Surrogate-model predictions

crystal & space group & case & functional & remark & result \\
\hline
2H-aluminium nitride & - & defect pair of interstitial Be and Li substituting for Al (Beᵢ–Li_Al) & ML-estimated HSE06 & shallow levels aren't counted & (0/+) charge transition level above the VBM 0.72 eV \\
HfZrO4 & Pc & Sr on Hf's site next to interstitial Fe, an ordered alloy & ML-predicted HSE06 & shallow levels aren't counted & (4-/3-) charge transition level above the VBM 5.47 eV \\